Surrogate-model predictions for known or invented materials (not first-principles results)

Compound, Symmetry, Case, Method, Remark, Result
MgCo2O4, Fd-3m, -, ML-r2SCAN+U, -, effective hole mass 5.2 m_0
tetragonal SnO(001)/orthorhombic Sn2S3(101) heterointerface, -, -, ML-r2SCAN+rVV10 with HSE06 band edges, -, valence band lineup (SnO measured from Sn2S3) 0.59 eV
HfZn2Al2Ge2, #187, -, ML-r²SCAN, -, bulk resistivity at room temperature 22.0 μΩ·cm
In0.375Ga0.625As0.875Sb0.125–GaSb0.25As0.75 heterointerface on InP(001), -, -, ML-HSE06 + spin-orbit coupling, this method failed a lab check, valence band lineup (In0.375Ga0.625As0.875Sb0.125 measured from GaAs0.75Sb0.25) -0.14 eV
Mg2Ga2N, #194, (10-10) slab, ML-r²SCAN, -, E_surf 0.84 J m⁻²
Cu2SrGeS4, Pmn21, "neutral S vacancy, S-rich", ML-r²SCAN, -, formation enthalpy 2.01 eV
β-Al0.75In0.25GaO3/β-Al0.5Ga1.5O3 on β-Al0.25In0.25Ga1.5O3(−201), -, -, an ML model of a dielectric-dependent hybrid + spin-orbit coupling, this method failed a lab check, conduction band lineup (β-Al0.5Ga1.5O3 measured from β-Al0.75In0.25GaO3) -0.22 eV
Ti2Be3Zn, #194, (11-20) slab, ML-r²SCAN, -, E_surf 2.39 J m⁻²
Pd2GeSe6, #12, -, ML-r2SCAN+rVV10, -, predicted energy band gap 0.00 eV
FeTi on an amorphous HfO2 substrate, -, -, ML-r²SCAN, a learned potential made the glass, unrelaxed work of separation 3.56 J m⁻²
Sr4Sb2O9, #150, -, ML-HSE06, -, low-frequency dielectric constant 12.2
HfRuTe in bilayer form, -, -, ML-r2SCAN+rVV10, this method failed a lab check, separation energy per unit area 0.448 J m⁻²
SrBi2SO3, #2, -, ML-r2SCAN+rVV10, -, electron band mass 0.61 m_0
β-Ga1.5Al0.5O3–β-In0.5Al1.5O3 heterointerface on β-Al0.75Ga1.25O3(001), -, -, an ML model of a dielectric-dependent hybrid + spin-orbit coupling, this method failed a lab check, valence band lineup (β-Al0.5Ga1.5O3 measured from β-Al1.5In0.5O3) 0.20 eV
Tl2Ni2TeO6, #195, -, ML-HSE06, -, predicted energy band gap 3.13 eV
Pd3PtTe8, #12, (101) slab, ML-r2SCAN+rVV10, -, E_surf 0.55 J m⁻²